Rough figures, taken from calculations and perturbed at random.

Note on Nb on Zr's site next to a vacancy of Zr in monoclinic ZrO2 (P21/c): metastable transition level below conduction band (-1/-2) with approximate HSE06 is 3.55 eV.
With the approximate HSE06 functional, the energy relative to the main interface site (as an interstitial, in the interior of GaAs) for the Al<sub>0.5</sub>Ga<sub>0.5</sub>As/GaAs(001) heterojunction with an interfacial H interstitial (1.56×10¹⁴/cm²) works out to 0.05 eV.
Result for the Ir Σ7(123) GB with interstitial Si at site 1, approximate r2SCAN level, segregation energy per defect: -1.67 eV.
With the approximate HSE06 functional, the energy relative to the main interface site (in place of Si, in the third atomic layer of Si) for Sn_Ge or Sn_Si at the Ge/Si(111) interface (1.95×10¹⁴/cm²) works out to about 0.06 eV.
For a system consisting of the S–Ca complex (SO–CaHf) in m-HfO<sub>2</sub> (remark: Ca_Hf–S_O(+4) may not be converged), the approximate HSE06 metastable transition level below conduction band (+4/+3) is 3.6 eV.
In the case of F on O's site next to Si on Hf's site in HfSiO4 (I41/amd) (remark: the host may rearrange around Si_Hf(+2)), the binding energy (positive if they attract) (Fermi level at the valence band's top) from approximate HSE06 is 0.70 eV.
Here the shift of the electron barrier for the B-doped a-Ti<sub>0.33</sub>(Si,Ge)0.67/Si<sub>0.5</sub>Ge<sub>0.5</sub> interface (sample 4, dopant on Si site 7 of the film, next to 4 Ti, 2 Ge and 2 Si) is given by approximate r2SCAN (VASP, relaxed, k points: 4) as -0.10 eV.
Density functional theory with approximate r2SCAN (VASP, relaxed, force limit: 0.01) puts the segregation energy from the bulk for B substituting for Ge in the amorphous layer at the Ti<sub>0.50</sub>(Si,Ge)0.50/Si<sub>0.5</sub>Ge<sub>0.5</sub> interface (site 3, coordinated by 4 Ti and 3 Si, wide sample 3) at about -1.14 eV.
Method: approximate HSE06; property: transition level below conduction band (-2/-3); structure: the vacancy–Li complex (VBe–LiBe) in α-BeO (remark: Li_Be–v_Be can rearrange into a lower defect); value: about 6.42 eV.
In the case of diffusion of O-site F via O vacancies in Al<sub>2</sub>O<sub>3</sub> (C2/m, no. 12, θ-phase, q=+3) (remark: The guest and the vacancy have formal charges of one sign, so they may repel, and be kept together only by the definition), the migration barrier (along [0 1 0]) from approximate HSE06 is 1.7 eV.
Note on interstitial Cl at the Si/Si<sub>0.75</sub>Ge<sub>0.25</sub>(001) interface (1.66×10¹⁴/cm²) (remark: the alloy is an ordered stand-in): partition energy (inside Si less inside Si0.75Ge0.25) with approximate r2SCAN is -0.02 eV.
For Pd interstitial migration in WS<sub>2</sub> (P6<sub>3</sub>/mmc, no. 194, bulk 2H, q=0), we find the approximate r2SCAN migration barrier (within the (0 0 1) plane) to be 0.98 eV.
Result for the Si–Al complex (SiHf–AlZr) in ordered Hf<sub>0.5</sub>Zr<sub>0.5</sub>O<sub>2</sub> (Pc, no. 7, chemically ordered alloy) (remark: the host may rearrange around Al_Zr–Si_Hf(+2); the host may rearrange around Al_Zr(+1)), approximate HSE06 level, binding energy (positive if they attract) (Fermi level at the host's own trapped hole's level): 1.0 eV.
In this work, the binding energy (positive if they attract) (between neutral defects) for the Ga–Cl complex (GaAl–ClO) in alpha-Al<sub>2</sub>O<sub>3</sub> at the approximate HSE06 level is about 1.49 eV.
Going by approximate HSE06+SOC, the electron barrier from the first layer into the second for Al0.0625Ga0.9375As0.9375Sb0.0625/AlAs0.875Sb0.125 on GaAs(001) should be about -0.07 eV.
